Within ML-r²SCAN + spin-orbit coupling, tetragonal Ca₂As₂O₇ (P4₁2₁2) is found to have a SOC-induced valence-band spin splitting of 0.02 meV.